Estimated by a model fitted to DFT

Calculations on R3m ZrCl2(0001) on Fm-3m CaF2(111) with ML-estimated r2SCAN+rVV10 yield a work of separation of 0.23 J/m². Calculations on F-43m TiNiSn(110) on Fddd Sc2Te3(001) with ML-estimated r2SCAN+rVV10 yield a work of separation of 2 J/m². With ML-estimated r2SCAN+rVV10, we obtain for orthorhombic Bi₂TeO₅ (100) on a tetragonal SnF₄ (001) substrate a work of separation of 0.26 J/m². With ML-estimated r2SCAN+rVV10, we obtain for orthorhombic ZnSiN₂ (010) on a tetragonal ZnP₂ (001) substrate a work of separation of 1.44 J/m².